(311) Sc2NiO5 surface (space group Pbcn) / ML-r²SCAN+U / VBM depth below vacuum: 6.2 eV
(10-14) Au2RbCs surface (space group R-3m) / ML-DFT (r2SCAN) / VBM depth below vacuum: 3.7 eV
(010) BeN6O14 surface (space group Fdd2) / ML-r²SCAN+rVV10 / VBM depth below vacuum: 8.0 eV
(110) cubic Sn2K2O3 surface / ML-r²SCAN+rVV10 / VBM depth below vacuum: 3.4 eV
Li2B3ON3 (space group Pmm2), (010) surface / ML-DFT (r2SCAN) / VBM depth below vacuum: 3.4 eV
(211) AlNaS2 surface (space group I4/mcm) / ML-r²SCAN+rVV10 / VBM depth below vacuum: 5.8 eV
(100) BeMgSrP2 surface (space group F-43m) / ML-DFT (PBEsol) / VBM depth below vacuum: 4.0 eV
ZnBe2F6 (space group P-3), (0001) surface / ML-DFT (r2SCAN) / VBM depth below vacuum: 9.9 eV
(10-1) Sn4TeSe3 surface (space group Pm) / ML-r²SCAN+rVV10 / VBM depth below vacuum: 4.7 eV
(10-11) CrAs3O9 surface (space group P-6c2) / ML-r²SCAN+U / VBM depth below vacuum: 7.0 eV
(0001) Nb3ScS6 surface (space group P6322) / ML-DFT (r2SCAN) / VBM depth below vacuum: 2.3 eV
(001) ScSeCl surface (space group Pmmn) / ML-r²SCAN+D4 / VBM depth below vacuum: 6.6 eV
(101) CuAs2O6 surface (space group P-1) / ML-DFT (r2SCAN) / VBM depth below vacuum: 7.8 eV
(010) CaI2 surface (space group Pbcn) / ML-r²SCAN+rVV10 / VBM depth below vacuum: 6.8 eV
Bi2(SiO3)2(SiO4) (space group C2/c), (010) surface / ML-DFT (r2SCAN) / VBM depth below vacuum: 6.8 eV
(01-11) Nd2O2Te surface (space group P-3m1) / ML-DFT (r2SCAN) (remark: 4f levels left out) / VBM depth below vacuum: 4.2 eV
ZnFeF4 (space group Cmmm), (010) surface / ML-DFT (r2SCAN) / VBM depth below vacuum: 4.4 eV
(100) GeTaO4 surface (space group I41md) / ML-DFT (r2SCAN) / VBM depth below vacuum: 6.1 eV
(001) Au7P10I surface (space group P-31m) / ML-r²SCAN+rVV10 / VBM depth below vacuum: 5.5 eV
(011) α-Sr2P2O7 surface / ML-r²SCAN+rVV10 / VBM depth below vacuum: 5.3 eV
Sr3Dy2Sc4S12 (space group P-3m1), (0001) surface / ML-DFT (r2SCAN) (remark: 4f levels left out) / VBM depth below vacuum: 6.2 eV
(41-1) TiTh3O8 surface (space group P21/c) / ML-DFT (r2SCAN) / VBM depth below vacuum: 6.3 eV
(001) HgYK3TeF6 surface (space group P4/nmm) / ML-DFT (r2SCAN) / VBM depth below vacuum: 4.1 eV
Sc2Be2C2S (space group P63/mmc), (10-10) surface / ML-DFT (r2SCAN) / VBM depth below vacuum: 4.1 eV